Estimates, from a fitted model

compound | ML-estimated index of refraction
CuSeO4: 1.87
HfNiF6: 1.43
Tl6Sn2S7: 2.88
Nb0.79Ta0.21BO4: 2.27
SrTiGe3O9: 1.82
K4Na2SeS2O12: 1.49
Pb0.95Ge0.05O1.968: 2.41
Rb0.01Li0.99F: 1.38
K6Nd3Ti2Al3O16: 1.85
NaGe3BO8: 1.70
(NH4)2PdF4: 1.53
BaCl2O6: 1.58
BaCa3CdP4O15: 1.67
Ca0.5078Sr0.0442Cd0.273Ba0.175F2: 1.48